| Crystal | Space group | System | Theory | Remark | Result |
|---|---|---|---|---|---|
| Y0.68B0.32ON0.333 glass | - | - | ML-r2SCAN with HSE06's shift | a learned potential made the glass; this method failed a lab check | predicted E_g (Tauc) 4.11 eV |
| single-layer WSSe (S side down)/Al(110) interface | - | - | ML-r2SCAN+rVV10 | - | work of adhesion W_adh for rigid separation 0.59 J m⁻² |
| V5Ge3 | I4/mcm | Ge and V on each other's sites, charge: 0 | ML-r2SCAN | - | antisite pair formation energy (nearby sites) 2.89 eV |
| La5RuSe4 | #63 | - | ML-r2SCAN+rVV10 | - | predicted E_gap 0.00 eV |
| Mo4MnSiB2 | #140 | - | ML-r2SCAN | - | modulus of rigidity 154 GPa |
| single-layer α-In2Se3 (tetrahedral In down)/PdBi2 interface | - | - | ML-r2SCAN+rVV10 | - | work of adhesion W_adh for rigid separation 0.32 J m⁻² |
| Nb(110)/Mo2C(110) | - | - | ML-r2SCAN+rVV10 | this method failed a lab check | interface separation energy 4.62 J m⁻² |
| In0.25Ga0.75As0.4375P0.5625/Zn0.375Cd0.125Mg0.5S heterojunction, coherently strained to (001)-oriented GaAs | - | - | ML-HSE06 with spin–orbit coupling | this method failed a lab check | valence band offset E_v(In0.25Ga0.75As0.4375P0.5625) − E_v(Zn0.375Cd0.125Mg0.5S) 1.73 eV |
| V15O20Br6 | #225 | - | ML-r2SCAN+U | - | average electron effective mass 9.6 m_0 |
| Y3O4Br | #63 | Cl dopant on an O site (Cl_O) | ML-r2SCAN with HSE06 band edges | further charges may be stable | acceptor level (0/-1) above E_v 5.48 eV |
| amorphous Mo45Al22Y19Zr14 | - | - | ML-r2SCAN | a learned potential made the glass; the modulus is about 15% above a fully relaxed glass's | tensile modulus 95 GPa |
| Pt3CuSi | C2/m | - | ML-r2SCAN | - | ħω_p 5.35 eV |
| WSi2/CdZnTe2(110) Schottky junction | - | - | ML-r2SCAN | - | interfacial energy σ 2.03 J m⁻² |
| LaMn2B6 | #71 | neutral B-site vacancy (V_B), B-rich | ML-r2SCAN | - | defect formation energy 1.89 eV |
| SrSm2F8 | #12 | - | ML-r2SCAN | 4f levels left out | predicted E_gap 7.63 eV |
| Nb3Ru in contact with amorphous SiO2 | - | - | ML-r2SCAN | a learned potential made the glass | work of adhesion W_ad for rigid separation 2.06 J m⁻² |
| Cs8Pr2Ga5H21 | #151 | - | ML-r2SCAN | - | average electron effective mass 1.24 m_0 |
| GaTa in contact with amorphous SiO2 | - | - | ML-r2SCAN | a learned potential made the glass | work of adhesion W_ad for rigid separation 0.35 J m⁻² |
| Mg2Cu/AlN(000-1) Schottky junction | - | - | ML-r2SCAN with HSE06 band edges | this method failed a lab check | E_c − E_F at the interface 2.01 eV |
| Cd4Te3S | Pmm2 | Cl on S's site, in the growth that favours it most | ML-r2SCAN+rVV10 with HSE06 band edges | further charges may be stable | ΔH_f (E_F = E_VBM + E_g/2) 0.24 eV |
| a-SiO2/a-HfO2 heterostructure with a ternary oxide interlayer of 75 cation% Na and 25 cation% Eu | - | - | ML-r2SCAN | a learned potential made the glass; this method failed a lab check; the HfO2 is largely crystalline | threshold voltage shift -1.346 V |
| ThH2S(110) surface | #59 | from the bulk band edges | ML-HSE06 | - | E_vac − E_VBM 6.05 eV |
| RbTlEr4Ta2W4O24 | #4 | - | ML-PBE0 | - | formation energy per atom -2.80 eV per atom |
| InAlAs (In content 62.5%)/In0.75Al0.25As0.9375Sb0.0625 heterojunction, coherently strained to (001)-oriented GaAs | - | - | ML-HSE06 with spin–orbit coupling | this method failed a lab check | valence band offset E_v(In0.625Al0.375As) − E_v(In0.75Al0.25As0.9375Sb0.0625) -0.22 eV |